Surrogate-model predictions

Compound, Functional, Remark, Work of separation [J/m²]
P63/mmc Ru(0001)/Pm-3m NiAl(111), ML-estimated r2SCAN+rVV10, -, 4.2
Zn(0001)/BaO-ended cubic perovskite-type BaZrO3(001) interface, ML-estimated r2SCAN+rVV10, this method failed a lab check: a work of adhesion's change between two substrates, 0.8
CuPd(110)/ilmenite-type ZnTiO3(10−14) interface, ML-estimated r2SCAN+rVV10, this method failed a lab check: a work of adhesion's change between two substrates, 1.2
Fm-3m LaS(100) on Cmcm Y3Ge4(001), ML-estimated r2SCAN+rVV10, -, 1.1
Cmcm YGe3(001)/P63/mmc Zr3Al3C5(0001), ML-estimated r2SCAN+rVV10, -, 2.1
Fd-3m C(111)/C2/m Lu2Si2O7(110), ML-estimated r2SCAN+rVV10, -, 1.7
P212121 BaSiO3(001) on P42/mnm GeO2(100), ML-estimated r2SCAN+rVV10, -, 0.7
Pmmn CuTe(001)/P4/nmm BaHBr(001), ML-estimated r2SCAN+rVV10, this method failed a lab check: work of separation, 0.2